glassy Al17.4P16.1O66.4 by ML-r²SCAN+rVV10 (remark: a learned potential made the glass) => bond length averaged over all bonds 1.673 angstrom
GaMnPd2 [P4/mmm] by ML-r²SCAN => absorptive part of the interband relative permittivity at 0.75 eV 41.0
GaMnSeS [C2], at 300 K by ML-r²SCAN => wave-like tunneling share of κ_L in percent 1.2
ZrTiSbAs [P-6m2] by ML-r²SCAN => product of resistivity and mean free path 36.8 ×10⁻¹⁶ Ω m²